# Learned estimates of DFT results for known or invented materials

TiSn3O8 in Immm, point defect Sb_{Sn}
functional: ML-HSE06
remark: further charges may be stable
donor level (+/0) above Ev: 3.04 eV

P-3m1 SrMg2Sb2(0001) on F-43m AlAs(110)
functional: ML-r2SCAN+rVV10
remark: this method failed a lab check
ideal work of separation: 0.69 J/m2

Al4Si3O12 in C2/m
functional: ML-HSE06
estimated band gap: 6.78 eV

Ca2PbSe3 in Immm
functional: ML-r2SCAN+rVV10
incompressibility: 54 GPa

hexagonal rhenium(0001)/wurtzite-stannite Cu2CdSiSe4(010) contact
functional: ML-r2SCAN+rVV10 with HSE06 band edges
remark: this method failed a lab check
Schottky barrier height for electrons: 0.50 eV

BiInSeS2 in Pnma, (101)-oriented surface
functional: ML-r2SCAN+rVV10
ionization potential (IP): 5.61 eV

Cu3Mn4S8 in Cm
functional: ML-HSE06
estimated band gap: 0.00 eV

KCdAlF6 in Imma
functional: ML-r²SCAN
me*: 0.64 m0

V2Ru3Si in Cmmm
functional: ML-r²SCAN
estimated band gap: 0.00 eV

Ag16ScGa7B8S32 in I-4
functional: ML-r²SCAN
shear elastic modulus: 21.8 GPa

Li6NBr3 in Ibca, C on N's site
functional: ML-r2SCAN with HSE06 band edges
remark: further charges may be stable
acceptor level (0/-) above Ev: 2.65 eV

LiC2O2 in C2/m, point defect N_{O}
functional: ML-r2SCAN with HSE06 band edges
remark: further charges may be stable
acceptor level (0/-) above Ev: 2.60 eV

BaCr4Sb2O12 in P21
functional: ML-r2SCAN+U
incompressibility: 130 GPa

nickel(111) bonded to YLF(112) (scheelite structure)
functional: ML-r2SCAN+rVV10 with HSE06 band edges
Schottky barrier height for electrons: 4.21 eV

non-crystalline Si9F (2.555 g/cc)
functional: ML-r2SCAN+rVV10
remark: a learned potential made the glass
formation energy: -0.01 eV atom⁻¹

Fd-3m CoCr2O4(100) on R-3c AlF3(10-14)
functional: ML-r2SCAN+rVV10 with HSE06 band edges
VBO (CoCr2O4 − AlF3): 4.60 eV